At the ML-DFT-r2SCAN level, silicon zirconium oxynitride glass (Zr/(Si+Zr) = 0.49, N/(N+O) = 0.33) (remark: a learned potential made the glass) shows a static dielectric constant of 14.4.
According to ML-DFT-r2SCAN, La₀.₃₅Zr₀.₃₂Si₀.₁₉B₀.₁₄O₁.₇₅ glass (remark: a learned potential made the glass) has a static dielectric constant of 17.3.
At the ML-DFT-r2SCAN level, Te₀.₃₆Sb₀.₃Ge₀.₂₁Si₀.₁₃ glass (remark: a learned potential made the glass) shows a static dielectric constant of 27.2.
According to ML-DFT-r2SCAN, amorphous Hf69Mg21Mo10 oxide (remark: a learned potential made the glass) has a static dielectric constant of 17.8.
According to ML-DFT-r2SCAN, zirconium aluminum oxynitride glass (Al/(Zr+Al) = 0.2, N/(N+O) = 0.49) (remark: a learned potential made the glass) has a static dielectric constant of 25.9.
At the ML-DFT-r2SCAN level, Sn₀.₄₃Zn₀.₃₁W₀.₂₆O₁.₉₅ glass (remark: a learned potential made the glass) shows a static dielectric constant of 14.1.
According to ML-DFT-r2SCAN, B₀.₃₂Ta₀.₃₂Hf₀.₂₃Sr₀.₁₃O₁.₈₇ glass (remark: a learned potential made the glass) has a static dielectric constant of 12.6.
At the ML-DFT-r2SCAN level, Se₀.₆₂Ga₀.₂₄Ag₀.₁₄ glass (remark: a learned potential made the glass) shows a static dielectric constant of 14.9.